{"formula": "Ca2Y2Cu4NiGe7", "sg": "R3m", "xc": "ML-DFT (r2SCAN)", "modulus of rigidity [GPa]": 42.2}
{"formula": "Al3Zn3Ga2Ge2As7", "sg": "Cm", "xc": "ML-DFT (r2SCAN)", "modulus of rigidity [GPa]": 42.5}